Machine-learning estimates for real and hypothetical materials (not simulated directly)

- amorphous Ga9Si6Se66Te19: ML-hybrid DFT (HSE06) (remark: a learned potential made the glass) predicted gap without tail states 1.70 eV